| formula | space group | system | theory | E_sol relative to the pure solute element [eV] |
|---|---|---|---|---|
| fcc indium | - | dilute Sn impurity | ML-r²SCAN | 0.40 |
| hexagonal Cu (copper) | P6₃/mmc | dilute O impurity | ML-r²SCAN | 0.15 |
| face-centered cubic silver | - | dilute Ni impurity | ML-r²SCAN | 0.94 |
| W | Pm-3n | dilute Sc solute | ML-r²SCAN | 0.52 |
| rhombohedral As (arsenic) | R3̄m | dilute Sr impurity | ML-r2SCAN+rVV10 | -0.75 |
| Re | Pm-3n | dilute Bi solute | ML-r²SCAN | 3.07 |
| tetragonal Ca (calcium) | I4/mmm | dilute Sn impurity | ML-r²SCAN | -1.46 |
| tetragonal Sn (tin) | I4₁/amd | dilute Bi impurity | ML-r²SCAN | 0.23 |
| cubic Au (gold) | Fm3̄m | dilute Ge impurity | ML-r²SCAN | 0.65 |